The Co–Po antisite pair in CoPo2 (space group P-3m1) (charge: 0) was studied in ML-r²SCAN, where its energy to exchange two nearby atoms equals 3.39 eV.

Within ML-r²SCAN, the Y–Fe antisite pair in Y6Al2Ga4Fe25 (space group Fm-3m) (charge: 0) is found to have an energy to exchange two nearby atoms of 1.83 eV.

The Si–Ti antisite pair in full-Heusler Mn2TiSi (charge: 0) was studied in ML-r²SCAN, where its energy to exchange two nearby atoms equals 1.10 eV.

Within ML-r²SCAN+rVV10, the Th–Ra antisite pair in RaThAs2 (space group R-3m) (charge: 0) is found to have an energy to exchange two nearby atoms of 1.42 eV.

The Al–Si antisite pair in Cd3Al3SbSi2O14 (space group P321) (charge: 0) was studied in ML-r²SCAN, where its energy to exchange two nearby atoms equals 0.99 eV.

Within ML-r²SCAN, the Si–Be antisite pair in Be3SiO4 (space group C222) (charge: 0) is found to have an energy to exchange two nearby atoms of 2.36 eV.

Within ML-r²SCAN, the Ag–Rh antisite pair in MgAgRh2 (space group Pmma) (charge: 0) is found to have an energy to exchange two nearby atoms of -0.09 eV.

Ca and Sn on each other's sites in Ca5Cd4Sn6As10 (space group R3c) (charge: 0) was studied in ML-r²SCAN, where its energy to exchange two nearby atoms equals 0.79 eV.

The Sr–Rh antisite pair in SrRhGa (space group P4/nmm) (charge: 0) was studied in ML-r²SCAN, where its energy to exchange two nearby atoms equals 4.68 eV.

Within ML-r²SCAN+U, the Cu–In antisite pair in Gd2Cr3InCuO16 (space group Pmm2) (charge: 0) is found to have an energy to exchange two nearby atoms of 0.75 eV.

Mg and Hg on each other's sites in MgHgSe2 (space group P-4m2) (charge: 0) was studied in ML-r²SCAN, where its energy to exchange two nearby atoms equals -0.02 eV.

Within ML-r²SCAN, the Ca–Pt antisite pair in post-perovskite CaPtO3 (charge: 0) is found to have an energy to exchange two nearby atoms of 4.14 eV.